Estimated by a model fitted to DFT

{"formula": "cubic LaPb3(111) deposited on monoclinic Nb2Se(100)", "xc": "ML-estimated r²SCAN+rVV10", "W_sep [J/m²]": 1.37}
{"formula": "monoclinic Ta2Te3(20-1) deposited on orthorhombic Y3Ge4(001)", "xc": "ML-estimated r²SCAN+rVV10", "W_sep [J/m²]": 0.92}
{"formula": "C2/m Nb2Se(001) on P63/mmc SrIn2P2(0001)", "xc": "ML-estimated r²SCAN+rVV10", "remark": "this method failed a lab check: work of separation", "W_sep [J/m²]": 1.1}
{"formula": "CrB-type tantalum monoboride (001) deposited on trigonal silver subfluoride (10-10)", "xc": "ML-estimated r²SCAN+rVV10", "W_sep [J/m²]": 3.08}
{"formula": "rhombohedral cesium dichloroiodide (10-11) deposited on cubic ScNiBi(110)", "xc": "ML-estimated r²SCAN+rVV10", "W_sep [J/m²]": 2.04}
{"formula": "cubic LiZn(111) deposited on γ′-Cu3Al(100)", "xc": "ML-estimated r²SCAN+rVV10", "W_sep [J/m²]": 1.92}
{"formula": "orthorhombic hafnium disilicide (010) deposited on B2 HoRh(110)", "xc": "ML-estimated r²SCAN+rVV10", "W_sep [J/m²]": 3.56}
{"formula": "trigonal barium zincate (01-12) deposited on orthorhombic Sr3As4(110)", "xc": "ML-estimated r²SCAN+rVV10", "W_sep [J/m²]": 1.23}